Estimates, from a fitted model

For each compound: ML-estimated relative permittivity; ML-estimated mean atomic volume [Å³]
Ca$_{0.77}$Sr$_{0.23}$TiO$_3$, 294 11.40
PbTi$_{0.5}$Hf$_{0.5}$O$_3$, 383 13.45
Fe3NF3, 11.2 11.53
HoSnTaO$_6$, 19.0 12.44
Sb$_2$Te$_{2.97}$S$_{0.03}$, 209 31.9
KLiMo3O10, 10.0 14.34
Ba$_2$SrWN$_4$, 16.3 19.26
SrBiO(VO$_4$), 16.0 15.46
PbZr3O8 [Pbcn], 25.0 12.12
RbScPHO5, 8.4 13.01
AgPt$_{0.05}$Sb$_{0.95}$MoO$_5$, 14.8 14.51
CaSbNO$_2$, 12.6 15.56
CeTaRuO$_6$, 28.1 12.78
NaYAs$_2$O$_7$ [P2$_1$/c], 9.0 13.74
Sr$_2$NiGe$_2$O$_7$, 9.1 14.71
Fe$_3$As$_2$O$_8$ [P2$_1$/c], 8.7 12.19
Tl4CdGeS5, 22.6 26.3
Ca$_5$V$_2$Ta$_2$O$_{15}$, 15.2 13.56
LiMg0.37Zn0.63PO4, 7.5 10.51
CeMgLi2O4 [Fm-3m], 16.1 10.88
Ba0.1Sr0.9F2, 6.7 16.62
Sr$_5$TaNb$_3$O$_{15}$, 39.7 13.32
Na$_5$TaS$_5$ [C2/c], 8.5 23.4
MgTa$_2$PbO$_7$, 79 12.55